A fitted model's guesses for possibly hypothetical materials (not first-principles results).

With ML-r²SCAN, we obtain for Zr₅Rh₆Si in Immm, orthorhombic an ε2 at 0.75 eV excluding the intraband (Drude) term of 45.0. Calculations on Pd₂Si (11-21) [P-62m] covered by YB₆ (111) [Pm-3m] with ML-r²SCAN+rVV10 yield a contact potential difference V_CPD of -0.80 eV. Calculations on Ni–Ta–Si glass (60 at.% Ni, 3 at.% Ta and 37 at.% Si) with ML-r²SCAN (remark: a learned potential made the glass) yield a bond length (mean) of 2.501 Å. With ML-r²SCAN, we obtain for Mg₈ScNi₆Pt₂ in C2/m, monoclinic a Debye temperature (ΘD) of 348 K.